double perovskite NbInSr2O6 (No. 14), Mo substitutional on Nb by ML-HSE06 (remark: further charges may be stable) -> transition level above valence band (+1/0) 3.5 eV